ML estimates for materials that may not exist (not calculations):

At the ML-DFT-r2SCAN level, DyAlWO6 (Pna21) (remark: without LO-TO splitting) shows a highest optical phonon frequency at Γ of 897 cm⁻¹.
According to ML-DFT-r2SCAN, Ti2CoIrAs2 (Pm) has an average electron effective mass of 2.2 mₑ.
At the ML model of a learned potential level, amorphous As85Ti10Al5 oxide shows a density of 3.5 g/cc.
According to ML-DFT-r2SCAN, HfW3 (Pm-3n) has a formation energy of 0.1 eV atom⁻¹.
At the ML-RPBE level, the (10-11) face of BaAl2Ge2 (P-3m1) shows a RPBE ΔE_ads(*H) of 0.2 eV.
According to ML-r²SCAN+rVV10 with HSE06 band edges, palladium(111) on a zirconium silicate (100) substrate has a ΦBn of 2.6 eV.
At the ML-r²SCAN+rVV10 with HSE06 band edges level, silver aluminum telluride (101) [I-42d] with a calcium peroxide (001) [I4/mmm] overlayer, coincidence cell 2 shows a valence band offset Ev(film) − Ev(substrate) of -1.7 eV.
At the ML-DFT-r2SCAN level, Cs11Sb3O13 (P1) shows an isotropic average of the lattice thermal conductivity tensor at 300 K without isotopic disorder (phonon Boltzmann equation, r2SCAN meta-GGA) of 0.4 W/(m K).